{"compound": "barium titanate–Sr0.5Pb0.5HfO3 heterointerface (substrate: YInO3(001))", "method": "an ML model of a dielectric-dependent hybrid + spin-orbit coupling", "remark": "this method failed a lab check", "hole barrier from the first layer into the second [eV]": -0.5}
{"compound": "La0.5Y0.5Al0.5Sc0.5O3/PbTiO3 on SrTiO3(001)", "method": "an ML model of a dielectric-dependent hybrid + spin-orbit coupling", "remark": "this method failed a lab check", "hole barrier from the first layer into the second [eV]": -1.3}